Estimated by a model fitted to DFT

Task: estimate the estimated HSE06 result for the Ag_Al-Cl_O pair in θ-Al2O3 (remark: shallow levels aren't counted).
Answer: ε(+1/0) referenced to the valence band edge 0.96 eV